## PtCu (P4/mmm), (100) surface
ML-DFT (r2SCAN) results
work function: 5.0 eV

## LaMgPd$_4$Sn$_2$ (R$\bar{3}$m), (0001) surface
ML-r2SCAN+rVV10 results
work function: 2.3 eV

## SrSc$_2$Th$_4$Sb$_7$ (P6$_3$/mmc), (11$\bar{2}$2) surface
ML-DFT (r2SCAN) results
work function: 3.6 eV

## Sc$_7$O$_3$N$_4$ (R$\bar{3}$m), (10$\bar{1}$7) surface
ML-DFT (r2SCAN) results
work function: 2.4 eV

## BaLi$_2$TiBi$_2$P (P4/nmm), (201) surface
ML-r2SCAN+rVV10 results
work function: 3.6 eV

## Pd$_8$Sb$_2$Se (C2/m), (10$\bar{1}$) surface
ML-r2SCAN+rVV10 results
work function: 4.8 eV

## Mg$_2$InTi$_3$S$_8$ (R$\bar{3}$m), (0001) surface
ML-DFT (r2SCAN) results
work function: 4.6 eV

## Ca$_5$Pd$_4$Au (P4/mmm), (001) surface
ML-DFT (r2SCAN) results
work function: 3.9 eV